Estimates, from a fitted model

Columns: ML-estimated refraction index; ML-estimated band gap [eV]
Nb0.7Ta0.3BO4 2.26 4.33
H2OsCBr5O 2.04 2.10
Ba2SrGa4O9 (barium strontium gallium oxide) 1.80 4.51
Zr2Nb2O9 2.25 4.07
Be2GeS4 2.33 3.13
Nb0.1Ta0.9BO4 (I4_1/amd) 2.18 4.85
W3Na2I4O20 2.06 3.62
SrBr2O6 1.69 5.31
fluorine 1.41 6.13
ZnFeAlO4 2.04 2.44
Sr2MoWO6 1.24 0.37
H2Os2I4O3 2.81 1.19
BaF2Cs4O2 1.72 3.55
Rb2Ni2(SO4)3 1.61 4.30
CaSmGaO4 (calcium samarium gallium oxide) 1.93 5.03
AlS 2.48 2.64
Dy21Cs6O34Cl (C2/m) 1.93 5.05
K2CaSe2O8 1.59 5.00
Ce2Hf2O7 (cerium hafnium oxide) 2.06 3.06
strontium manganate(VI) 2.16 0.94
MnH4Br2O2 (C2/m) 1.72 5.07
GdLi3Ge2O7 1.76 5.55
Co2H17N4Cl9 1.66 3.65
Pb0.4968Cu0.0552Cd0.273Sr0.175F2 1.64 4.37
Y2K3As3O12 1.67 5.18
MgFeMoO4 (magnesium iron molybdenum oxide) 2.21 1.25
Fe3Ga2Si3O12 1.86 3.12
Y2Se3 2.62 2.22
Sr3Si3Fe2O12 1.85 2.71
LaAsF8 1.38 7.22
RbAsH2O4 1.54 5.32
FeCoPRb8O8 1.70 2.38